However they are worded, all statements below give machine-learned estimates of the named method's results, not calculations or measurements. Some random noise has been added.

The ML-r2SCAN+rVV10 number for the separation energy per unit area (after relaxation, impurity kept on the side that minimizes the energy) of the CoAl(110)-on-TaN(101̄0) (tungsten carbide structure) interface carrying a sheet density of 1.2e15 C atoms per cm² (remark: this method has passed no lab check, and failed one on pairs that react) is 1.03 J/m^2.
In the case of Sr on Ge's site next to interstitial Hf in zinc-blende SiGe (F-43m, an ordered alloy), the association energy for neutral defects (positive = bound) from ML-HSE06 hybrid DFT is 2.96 eV.
The entry for 1L-MoS₂ with Li at a site normally held by Mo sitting right next to a single Sn atom replacing Mo records the ML-HSE06 hybrid DFT binding energy (energy released when two neutral defects form a neutral pair) as 1.1 eV.
With ML-HSE06 hybrid DFT, the incremental interstitial binding energy for the complex formed when one Ni atom in an interstitial position joins the vacancy-dopant cluster C2V in silicon (Si) (remark: all defects neutral) is 2.82 eV.
In the case of an interstitial Pt atom in the interfacial region of Y₅Si₃ (Mn5Si3 type)/Ge(100) (remark: an idealized interface), the bulk-to-interface segregation energy from ML-r2SCAN meta-GGA is -4.52 eV.
For LaInO₃(010) (orthorhombic perovskite type) covered first with 9.8e14 atoms/cm² of Si and then with Ag(111) (remark: this method failed a lab check: a work of adhesion's change between two substrates), the ML-r2SCAN+rVV10 work of separation after relaxation is 1.2 J/m^2.
In the case of a complex of Hf at the Ga position and In at the Ga position in beta-gallium(III) oxide (C2/m), the pairing energy for neutral defects (positive = bound) from ML-HSE06 hybrid DFT is 1.0 eV.
The ML-HSE06 hybrid DFT complex binding energy (neutral defects, energy cost of separating the pair) for substitutional silver neighboring a gold interstitial defect (Ag(Ge)–Auᵢ) in Ge (germanium) is 1.33 eV.
Entry for one Zn atom in place of a host Ge atom at the YPd₃ (relaxed from COD 1522384)/Ge(100) interface (remark: an idealized interface): ML-r2SCAN meta-GGA segregation energy per dopant atom = -0.2 eV.
If ML-HSE06 hybrid DFT is used for a complex of Ce-site Nb and a Fe interstitial in fluorite CeO2, the resulting Eb (positive means attraction) for neutral pair from neutral constituents is about 2.31 eV.
For the interfacial work of separation (both surfaces relaxed, impurity retained by the one that binds it more strongly) of an interface holding B at an areal density of 3.4 nm^-2 between Sb(0001) and W₂C(111) (ζ-Fe2N type) (remark: not checked against measurements), ML-r2SCAN meta-GGA yields about 0.9 J/m^2.
Density functional theory with ML-r2SCAN meta-GGA puts the relaxed work of separation (impurity left on the energetically preferred surface) for Nb(110) on BaO-terminated BaTiO₃(001) (cubic perovskite type) with a sheet density of 2.1e14 O atoms per cm² between them (remark: not checked against measurements) at 0.6 J/m^2.
The ML-r2SCAN meta-GGA functional places the work of adhesion (energy per area to part the interface into relaxed surfaces, leaving the impurity where the energy is lower) for Ni(001) in contact with LiTaO₃(112̄0) (lithium niobate type) across an interface containing S at 11.1 atoms per nm² (remark: not checked against measurements) at about 0.0 J/m^2.
The short answer is that the ML-HSE06 hybrid DFT association energy (energy released on pairing) for neutral defects for a Pt_{Si}-Na_{i} pair in silicon-I is about 1.37 eV.
Property: binding energy of the complex for neutral pair from neutral constituents (positive = bound); system: a vacancy of Ce next to Ba on Ce's site in ceria (CeO2) (Fm-3m); ML-HSE06 hybrid DFT value: -0.6 eV.
What does ML-r2SCAN+rVV10 give for the work of separation (relaxed, with the impurity staying on whichever surface gives the lower energy) of an interface holding Cl at 5.6 atoms per nm² between Fe(110) and ZrO₂(001) (baddeleyite structure) (remark: this method failed a lab check: a work of adhesion's change between two substrates)? about 0.4 J/m^2.
The ML-r2SCAN meta-GGA prediction for the relaxed separation work of Cu₃Au(111) on Co-terminated CoSi(111) (FeSi type) with N at 0.19 monolayer coverage between them (remark: not checked against measurements) is 1.7 J/m^2.
In this work, the attachment energy (one extra neutral interstitial joining a neutral cluster, positive if bound) for interstitial Fe bound to a vacancy whose nearest neighbours include two P in diamond-cubic Ge (Fd-3m) at the ML-HSE06 hybrid DFT level is 3.5 eV.
